Estimates, from a fitted model

# ML-estimated formation enthalpy [eV/atom]; ML-estimated Debye characteristic temperature [K]
Cs2SnF5.7Br0.3 | -2.91 170
Ca₃In(BO₃)₃ | -2.94 510
La₃Pr₂Fe₂H₃O₉ | -2.70 350
InTe₂ (indium telluride) (P6₃/mmc, No. 194) | -0.28 160
Sr-Sn compound SrSn₃ | -0.49 200
Ba-Yb compound Ba₃Yb | -0.03 110
Ni-Pd-Y compound NiPd₂Y | -0.65 300
BaLu₂O₄ (barium lutetium oxide) | -3.64 360
Li₂ZnF₄ (lithium zinc fluoride) | -2.98 440
Er₃SiS₆I | -1.79 250
I4/mcm Cs3Si | -0.04 81
CoCu₂S₃ (cobalt copper sulfide) | -0.36 310
Cmcm Ga2RuGe | -0.34 330
LuMn₂O₃ (lutetium manganese oxide) | -2.63 410
Er₂W₅O₁₃ (erbium tungsten oxide) | -2.56 390
CsEuCCl₆ | -1.73 140
In-Co-Ti-Mo compound In₀.₈Co₆.₃₂Ti₀.₀₄₄Mo₀.₈₃₆ | 0.03 390
Mn₂Cl (manganese chloride) | -0.68 300
calcium chloride iodide (CaICl) (P4/nmm, No. 129) | -2.31 170
GePb₂ (I4/mcm, No. 140) | 0.11 140
Ti-Co compound Ti₇Co | -0.09 340
Zr-Fe compound Zr₇Fe₁₀ | -0.23 350
Mn-Pb compound MnPb | 0.04 180
Cd-Co compound CdCo | 0.12 270